Estimates from a network trained on simulations for known or invented materials

ML-DFT (r2SCAN) run on Nd2Zr2Zn3Ag2O11 (space group Pmmm), Nd_Zr–Zr_Nd double antisite, charge: 0 finished: energy required to interchange two atoms on nearby lattice sites = 1.36 eV
ML-r2SCAN+rVV10 run on AsN2 (space group P21), As and N on each other's sites, charge: 0 finished: energy required to interchange two atoms on nearby lattice sites = 2.67 eV
ML-r2SCAN+rVV10 run on Ag2HgSnO4 (space group I-42m), Ag_Hg–Hg_Ag double antisite, charge: 0 finished: energy required to interchange two atoms on nearby lattice sites = 0.32 eV
ML-DFT (r2SCAN) run on C14H28N2O6 (space group P21), C_H–H_C double antisite, charge: 0 finished: energy required to interchange two atoms on nearby lattice sites = 1.20 eV
ML-DFT (r2SCAN) run on W2Fe5SiB2 (space group P4/mbm), Fe_W–W_Fe double antisite, charge: 0 finished: energy required to interchange two atoms on nearby lattice sites = 1.27 eV
ML-DFT (r2SCAN) run on PdAsSe (space group P213), As and Pd on each other's sites, charge: 0 finished: energy required to interchange two atoms on nearby lattice sites = 2.21 eV
ML-DFT (r2SCAN) run on Ca3B2N4 (space group Pnnm), Ca and B on each other's sites, charge: 0 finished: energy required to interchange two atoms on nearby lattice sites = 4.27 eV
ML-DFT (r2SCAN) run on C9H8O4 (space group P-1), H_C–C_H double antisite, charge: 0 finished: energy required to interchange two atoms on nearby lattice sites = 0.93 eV
ML-DFT (r2SCAN) run on Cu2GeO4 (space group Pnma), Cu_Ge–Ge_Cu double antisite, charge: 0 finished: energy required to interchange two atoms on nearby lattice sites = 2.50 eV
ML-DFT (r2SCAN) run on Ba2Nb2O7 (space group Cmc21), Nb_Ba–Ba_Nb double antisite, charge: 0 finished: energy required to interchange two atoms on nearby lattice sites = 4.06 eV
ML-DFT (r2SCAN) run on YIn2 (space group I41/amd), In_Y–Y_In double antisite, charge: 0 finished: energy required to interchange two atoms on nearby lattice sites = 2.08 eV
ML-DFT (r2SCAN) run on Ir2Si (space group Pnma), Ir_Si–Si_Ir double antisite, charge: 0 finished: energy required to interchange two atoms on nearby lattice sites = 2.50 eV
ML-DFT (r2SCAN) run on Ca2GeO4 (space group I4/mmm), Ca_Ge–Ge_Ca double antisite, charge: 0 finished: energy required to interchange two atoms on nearby lattice sites = 4.87 eV
ML-DFT (r2SCAN) run on Ta2Pt3Se4S4 (space group Pbam), Pt_Ta–Ta_Pt double antisite, charge: 0 finished: energy required to interchange two atoms on nearby lattice sites = 3.10 eV
ML-DFT (r2SCAN) run on Tm3FeGe3 (space group C2/m), Fe_Ge–Ge_Fe double antisite, charge: 0 finished: energy required to interchange two atoms on nearby lattice sites = 1.82 eV
ML-r2SCAN+U run on Ra2Cr2Ti4O13 (space group C2/m), Ti_Ra–Ra_Ti double antisite, charge: 0 finished: energy required to interchange two atoms on nearby lattice sites = 4.95 eV
ML-DFT (r2SCAN) run on Ag3SbSe4 (space group I-42m), Ag_Sb–Sb_Ag double antisite, charge: 0 finished: energy required to interchange two atoms on nearby lattice sites = 1.88 eV
ML-r2SCAN+U run on Zn4Fe2O7 (space group P21/m), Fe_Zn–Zn_Fe double antisite, charge: 0 finished: energy required to interchange two atoms on nearby lattice sites = 0.40 eV
ML-DFT (r2SCAN) run on NdCuSi (space group P-62m), Cu and Si on each other's sites, charge: 0 finished: energy required to interchange two atoms on nearby lattice sites = 1.08 eV
ML-DFT (r2SCAN) run on TiSi2 (space group Cmcm), Ti_Si–Si_Ti double antisite, charge: 0 finished: energy required to interchange two atoms on nearby lattice sites = 3.46 eV
ML-DFT (r2SCAN) run on Zr3Zn3Ir2 (space group I4/mmm), Zn and Ir on each other's sites, charge: 0 finished: energy required to interchange two atoms on nearby lattice sites = 0.62 eV
ML-DFT (r2SCAN) run on NaRb2F8 (space group I422), Rb_Na–Na_Rb double antisite, charge: 0 finished: energy required to interchange two atoms on nearby lattice sites = 1.14 eV
ML-DFT (r2SCAN) run on CaRh2C2 (space group Fddd), C_Rh–Rh_C double antisite, charge: 0 finished: energy required to interchange two atoms on nearby lattice sites = 3.18 eV
ML-DFT (r2SCAN) run on Tb2TeO2 (space group I4/mmm), Te and Tb on each other's sites, charge: 0 finished: energy required to interchange two atoms on nearby lattice sites = 9.68 eV
ML-DFT (r2SCAN) run on ZrNiAl4Pt2 (space group R-3m), Al_Pt–Pt_Al double antisite, charge: 0 finished: energy required to interchange two atoms on nearby lattice sites = 1.83 eV
ML-DFT (r2SCAN) run on CeNi4Sn2 (space group I4/mcm), Ni and Sn on each other's sites, charge: 0 finished: energy required to interchange two atoms on nearby lattice sites = 1.75 eV
ML-DFT (r2SCAN) run on YAu3 (space group Pmmn), Y_Au–Au_Y double antisite, charge: 0 finished: energy required to interchange two atoms on nearby lattice sites = 2.42 eV
ML-DFT (r2SCAN) run on Cu3Au (space group Pm-3m), Cu_Au–Au_Cu double antisite, charge: 0 finished: energy required to interchange two atoms on nearby lattice sites = 0.25 eV
ML-DFT (r2SCAN) run on V3AlSe (space group Pm-3m), Al and V on each other's sites, charge: 0 finished: energy required to interchange two atoms on nearby lattice sites = 1.13 eV
ML-DFT (r2SCAN) run on ZrSi (space group Amm2), Si_Zr–Zr_Si double antisite, charge: 0 finished: energy required to interchange two atoms on nearby lattice sites = 5.65 eV
ML-DFT (r2SCAN) run on Ta2VGe6 (space group Pm), Ge and V on each other's sites, charge: 0 finished: energy required to interchange two atoms on nearby lattice sites = 2.50 eV
ML-DFT (r2SCAN) run on ScN (space group P63mc), Sc and N on each other's sites, charge: 0 finished: energy required to interchange two atoms on nearby lattice sites = 11.95 eV